Calculated results with some random noise added

monoclinic HfO2, one H atom in an interstitial position adjacent to one Ca atom in place of a host Hf atom / approximate HSE06 / defect-pair binding energy for Ca_Hf(-2) + H_i(+1) → Ca_Hf–H_i(-1): 0.91 eV